(121) Mg9S8Cl14 surface in P-1, triclinic by ML-r²SCAN+rVV10 → surface energy σ 0.31 J m⁻²
junction between Zn0.75Mg0.25S0.4375Se0.5625 and Si0.75Ge0.21875Sn0.03125 on a (110) GaAs substrate by ML-HSE06 + SOC (remark: this method failed a lab check) → valence band lineup (Zn0.75Mg0.25S0.4375Se0.5625 measured from Si0.75Ge0.21875Sn0.03125) -1.54 eV